| Compound | Symmetry | System | Method | Remark | Result |
|---|---|---|---|---|---|
| Mg3CdS3O13 | Cc | (010) surface, from the bulk band edges | ML-DFT-r2SCAN | - | ionization potential 8.17 eV |
| KBaNiIrO6 | C2/m | - | ML-DFT-r2SCAN | - | formation energy -1.53 eV per atom |
| Hf4MnRu5 | P4/mmm | - | ML-DFT-r2SCAN | - | predicted band gap 0.00 eV |
| KMn7InPb3Br22 | P21/m | - | ML-r2SCAN+U+rVV10 | - | hole mass 4.5 m_e |
| Li4Mn3O8 | C2/m | - | ML-r2SCAN+U | - | shear modulus 76 GPa |
| amorphous Mg63Al24Ga13 oxide | - | - | ML-DFT-r2SCAN | a learned potential made the glass | predicted gap with tail states 3.40 eV |
| β-(Al0.25Ga0.75)2O3/β-Al1.25In0.25Ga0.5O3 heterojunction, pseudomorphic on β-Al0.25Ga1.75O3(010) | - | - | an ML model of a dielectric-dependent hybrid+SOC | this method failed a lab check | hole barrier from the first layer into the second 0.21 eV |
| glassy calcium-zirconium-lanthanum (70 at.% Ca, 18 at.% Zr and 12 at.% La) | - | - | ML-DFT-r2SCAN | a learned potential made the glass | density 2.53 g/cm³ |